a-In0.7Zn0.3O1.35–ML WS2 interface by ML-r²SCAN with hybrid band edges (remark: a learned potential made the glass; this method failed a lab check) -> conduction band offset Ec(In0.7Zn0.3O1.35) − Ec(WS2) -1.07 eV
amorphous La2O3 on GaN by ML-r²SCAN with hybrid band edges (remark: a learned potential made the glass; this method failed a lab check) -> conduction band offset Ec(La2O3) − Ec(GaN) 1.66 eV
a-CZrO4–ML WSe2 interface by ML-r²SCAN with hybrid band edges (remark: a learned potential made the glass; this method failed a lab check) -> conduction band offset Ec(CZrO4) − Ec(WSe2) 1.00 eV
amorphous Mg0.8Ta0.2O1.3 on 4H-SiC by ML-r²SCAN with hybrid band edges (remark: a learned potential made the glass; this method failed a lab check) -> conduction band offset Ec(Mg0.8Ta0.2O1.3) − Ec(4H-SiC) 0.36 eV
a-P0.8Ga0.2O2.3–GaN interface by ML-r²SCAN with hybrid band edges (remark: a learned potential made the glass; this method failed a lab check) -> conduction band offset Ec(P0.8Ga0.2O2.3) − Ec(GaN) 4.30 eV
amorphous Pr0.6P0.4O1.16N0.5 on 4H-SiC by ML-r²SCAN with hybrid band edges (remark: a learned potential made the glass; this method failed a lab check; 4f levels left out) -> conduction band offset Ec(Pr0.6P0.4O1.16N0.5) − Ec(4H-SiC) 1.29 eV
a-B0.6Al0.4O0.91N0.39–AlGaAs2 interface by ML-r²SCAN with hybrid band edges (remark: a learned potential made the glass; this method failed a lab check) -> conduction band offset Ec(B0.6Al0.4O0.91N0.39) − Ec(AlGaAs2) 2.31 eV
a-Ti0.8Zr0.2O2–4H-SiC interface by ML-r²SCAN with hybrid band edges (remark: a learned potential made the glass; this method failed a lab check) -> conduction band offset Ec(Ti0.8Zr0.2O2) − Ec(4H-SiC) -0.36 eV
a-Si0.9Lu0.1O1.95–4H-SiC interface by ML-r²SCAN with hybrid band edges (remark: a learned potential made the glass; this method failed a lab check) -> conduction band offset Ec(Si0.9Lu0.1O1.95) − Ec(4H-SiC) 2.64 eV
a-Hf0.9Zr0.1O1.71C0.19–4H-SiC interface by ML-r²SCAN with hybrid band edges (remark: a learned potential made the glass; this method failed a lab check) -> conduction band offset Ec(Hf0.9Zr0.1O1.71C0.19) − Ec(4H-SiC) 0.61 eV
amorphous Ti0.8Si0.2O1.2 on monolayer MoSe2 by ML-r²SCAN with hybrid band edges (remark: a learned potential made the glass; this method failed a lab check) -> conduction band offset Ec(Ti0.8Si0.2O1.2) − Ec(MoSe2) 0.86 eV
amorphous Ge0.9Zr0.1O2 on GaN by ML-r²SCAN with hybrid band edges (remark: a learned potential made the glass; this method failed a lab check) -> conduction band offset Ec(Ge0.9Zr0.1O2) − Ec(GaN) 1.11 eV
a-Ga0.5Zr0.5O1.5N0.17–GaN interface by ML-r²SCAN with hybrid band edges (remark: a learned potential made the glass; this method failed a lab check) -> conduction band offset Ec(Ga0.5Zr0.5O1.5N0.17) − Ec(GaN) 1.21 eV
a-Ta0.6B0.4O2.1–Si interface by ML-r²SCAN with hybrid band edges (remark: a learned potential made the glass; this method failed a lab check) -> conduction band offset Ec(Ta0.6B0.4O2.1) − Ec(Si) 0.81 eV
a-Y0.8Si0.2O1.6–Si interface by ML-r²SCAN with hybrid band edges (remark: a learned potential made the glass; this method failed a lab check) -> conduction band offset Ec(Y0.8Si0.2O1.6) − Ec(Si) 1.96 eV
a-Sr0.6Sn0.4O1.4–SiGe interface by ML-r²SCAN with hybrid band edges (remark: a learned potential made the glass; this method failed a lab check) -> conduction band offset Ec(Sr0.6Sn0.4O1.4) − Ec(SiGe) 0.41 eV
a-Y0.6Si0.4O1.7–4H-SiC interface by ML-r²SCAN with hybrid band edges (remark: a learned potential made the glass; this method failed a lab check) -> conduction band offset Ec(Y0.6Si0.4O1.7) − Ec(4H-SiC) 1.31 eV
amorphous Tb2Si2O7 on GaN by ML-r²SCAN with hybrid band edges (remark: a learned potential made the glass; this method failed a lab check; 4f levels left out) -> conduction band offset Ec(Tb2Si2O7) − Ec(GaN) 2.77 eV
a-La0.9B0.1O1.5–Ge interface by ML-r²SCAN with hybrid band edges (remark: a learned potential made the glass; this method failed a lab check) -> conduction band offset Ec(La0.9B0.1O1.5) − Ec(Ge) 2.88 eV
amorphous Al0.6P0.4O1.16N0.5 on Ge by ML-r²SCAN with hybrid band edges (remark: a learned potential made the glass; this method failed a lab check) -> conduction band offset Ec(Al0.6P0.4O1.16N0.5) − Ec(Ge) 3.41 eV
a-La0.7Al0.3O1.5–ML MoS2 interface by ML-r²SCAN with hybrid band edges (remark: a learned potential made the glass; this method failed a lab check) -> conduction band offset Ec(La0.7Al0.3O1.5) − Ec(MoS2) 3.65 eV
a-Be0.5Hf0.5O0.91N0.39–4H-SiC interface by ML-r²SCAN with hybrid band edges (remark: a learned potential made the glass; this method failed a lab check) -> conduction band offset Ec(Be0.5Hf0.5O0.91N0.39) − Ec(4H-SiC) 0.54 eV
a-CaTiO3–Si interface by ML-r²SCAN with hybrid band edges (remark: a learned potential made the glass; this method failed a lab check) -> conduction band offset Ec(CaTiO3) − Ec(Si) 0.93 eV
a-Lu0.6Nb0.4O1.9–ML MoTe2 interface by ML-r²SCAN with hybrid band edges (remark: a learned potential made the glass; this method failed a lab check) -> conduction band offset Ec(Lu0.6Nb0.4O1.9) − Ec(MoTe2) 1.22 eV
a-Mg2Ta2O7–ML MoSe2 interface by ML-r²SCAN with hybrid band edges (remark: a learned potential made the glass; this method failed a lab check) -> conduction band offset Ec(Mg2Ta2O7) − Ec(MoSe2) 1.79 eV
a-In0.6Ta0.4O1.16N0.5–GaN interface by ML-r²SCAN with hybrid band edges (remark: a learned potential made the glass; this method failed a lab check) -> conduction band offset Ec(In0.6Ta0.4O1.16N0.5) − Ec(GaN) -0.46 eV
a-Y0.6Ge0.4O1.24N0.31–ML WS2 interface by ML-r²SCAN with hybrid band edges (remark: a learned potential made the glass; this method failed a lab check) -> conduction band offset Ec(Y0.6Ge0.4O1.24N0.31) − Ec(WS2) 2.04 eV
a-Ta2Ti2N9–ML MoTe2 interface by ML-r²SCAN with hybrid band edges (remark: a learned potential made the glass; this method failed a lab check) -> conduction band offset Ec(Ta2Ti2N9) − Ec(MoTe2) -0.06 eV
a-Hf0.6Ti0.4O2–Ge interface by ML-r²SCAN with hybrid band edges (remark: a learned potential made the glass; this method failed a lab check) -> conduction band offset Ec(Hf0.6Ti0.4O2) − Ec(Ge) 1.80 eV
amorphous Lu0.7Ge0.3S1.65 on GaN by ML-r²SCAN with hybrid band edges (remark: a learned potential made the glass; this method failed a lab check) -> conduction band offset Ec(Lu0.7Ge0.3S1.65) − Ec(GaN) 1.13 eV
a-In0.5Nd0.5O1.09N0.27–GaN interface by ML-r²SCAN with hybrid band edges (remark: a learned potential made the glass; this method failed a lab check; 4f levels left out) -> conduction band offset Ec(In0.5Nd0.5O1.09N0.27) − Ec(GaN) -0.45 eV
a-Si0.8Ga0.2O1.9–Si interface by ML-r²SCAN with hybrid band edges (remark: a learned potential made the glass; this method failed a lab check) -> conduction band offset Ec(Si0.8Ga0.2O1.9) − Ec(Si) 2.13 eV